Estimated by a model fitted to DFT

Within estimated r²SCAN+rVV10, cubic Ta3Al2C (110) deposited on monoclinic NbAs2 (20-1) is found to have a work of separation of 2.99 J/m².
Within estimated r²SCAN+rVV10, tetragonal BaSe3 (001) deposited on hexagonal AlN (11-20) is found to have a work of separation of 0.71 J/m².
Within estimated r²SCAN+rVV10, hexagonal MoS2 (0001) deposited on rhombohedral KNdTe2 (0001) is found to have a work of separation of 0.29 J/m².
Within estimated r²SCAN+rVV10, Pnma Pt3Ge2(100) on P-3m1 Ho2O2Se(0001) (remark: this method failed a lab check: work of separation) is found to have a work of separation of 1.28 J/m².
Within estimated r²SCAN+rVV10, trigonal Co2AlSi2 (11-20) deposited on monoclinic NbAs2 (20-1) is found to have a work of separation of 2.33 J/m².
TiO2 (110) (P4_2/mnm) deposited on cubic ZnSe2 (110) was studied in estimated r²SCAN+rVV10, where its work of separation equals 0.81 J/m².
hexagonal Hf5Al3N (10-10) deposited on tetragonal Pb2ZrTiO6 (100) [perovskite (110)] was studied in estimated r²SCAN+rVV10 (remark: this method failed a lab check: work of separation), where its work of separation equals 2.77 J/m².
Within estimated r²SCAN+rVV10, cubic Ta (111) deposited on hexagonal Ti2AlC (0001) is found to have a work of separation of 4.01 J/m².
tetragonal Nb5Se4 (110) deposited on cubic ScSe (100) was studied in estimated r²SCAN+rVV10, where its work of separation equals 0.72 J/m².
Within estimated r²SCAN+rVV10, tetragonal Cu2CdSnS4 (001) deposited on cubic CdSe (100) is found to have a work of separation of 0.39 J/m².
orthorhombic BaAg2 (011) deposited on trigonal MgO2H2 (0001) was studied in estimated r²SCAN+rVV10 (remark: this method failed a lab check: work of separation), where its work of separation equals 0.58 J/m².
I41md TaP(103) on R-3m NaLuS2(10-14) was studied in estimated r²SCAN+rVV10 (remark: this method failed a lab check: work of separation), where its work of separation equals 0.56 J/m².